monoclinic Y$_{7}$Nb$_{16}$S$_{32}$ in Cm, (10-1) face; ML-DFT-r2SCAN; adsorption energy of S by r2SCAN -1.31 eV
Cs2AgTaSe4 in Fddd, (101) surface; ML-RPBE; adsorption energy of H by RPBE 1.32 eV
orthorhombic MnCo$_{5}$Tl$_{6}$ in Immm, (123) face; ML-RPBE; adsorption energy of Cl by RPBE -0.98 eV
Sr2Hf2O7 in Fd-3m, (311) surface; ML-BEEF-vdW, on RPBE's structures; adsorption energy of CO by BEEF-vdW -1.53 eV
tetragonal NbO$_{2}$ (niobium dioxide) in P4$_{2}$/mnm, (100) face; an ML model of the study of adsorption in HSE06 (starting from r²SCAN's structures); adsorption energy of H by HSE06 0.05 eV
monoclinic SrYGaS$_{4}$ in P2$_{1}$/m, (001) face; ML-RPBE; adsorption energy of H by RPBE 1.22 eV
tetragonal Zn$_{4}$Co$_{3}$AgGe$_{3}$Rh$_{12}$ in I4mm, (001) face; ML-DFT-r2SCAN; adsorption energy of S by r2SCAN -1.76 eV
rhombohedral NiNa$_{2}$Cu$_{3}$As$_{2}$ in R-3m, (10-11) face; ML-DFT-r2SCAN; adsorption energy of H by r2SCAN -0.31 eV
CaLa2PtO6 in P21/c, (001) surface; an ML model of the study of adsorption in HSE06+D4 (starting from r²SCAN's structures); adsorption energy of OH by HSE06+D4 0.38 eV
Hf2In3Cu4Ni4 in P1, (11-1) surface; ML-DFT-r2SCAN; adsorption energy of NH3 by r2SCAN -1.25 eV
hexagonal Ca$_{4}$Ta$_{2}$BiC$_{4}$ in P6$_{3}$/mmc, (0001) face; ML-BEEF-vdW, on RPBE's structures; adsorption energy of H by BEEF-vdW -0.64 eV
triclinic Hf$_{2}$MoNi in P-1, (101) face; an ML model of the study of adsorption in HSE06 (starting from r²SCAN's structures); adsorption energy of NH3 by HSE06 -1.16 eV